Surrogate-model predictions

| crystal | method | remark | work per unit area to separate the interface into two free surfaces [J/m2] |
|---|---|---|---|
| YH₂(110)/δ-NbN(100) junction | surrogate r2SCAN+rVV10 | - | 1.87 |
| TaC(100)/NiSb₂(101) junction | surrogate r2SCAN+rVV10 | - | 1.21 |
| Co₂B(110)/LuN(100) junction | surrogate r2SCAN+rVV10 | this method failed a lab check: work of separation | 2.8 |
| LaGa₂(0001)/BaCu₂Se₂(101) junction | surrogate r2SCAN+rVV10 | this method failed a lab check: work of separation | 1.98 |
| Mo₂B(211)/ZrB₂(101̄1) junction | surrogate r2SCAN+rVV10 | - | 4.38 |
| NaBiO₃(0001)/CuBr(110) junction | surrogate r2SCAN+rVV10 | - | 0.23 |
| In(001)/AlSb(110) junction | surrogate r2SCAN+rVV10 | this method failed a lab check: work of separation | 0.83 |
| Pmmn Cu3Sn(021) on I4/mmm Pa(110) | surrogate r2SCAN+rVV10 | - | 3.08 |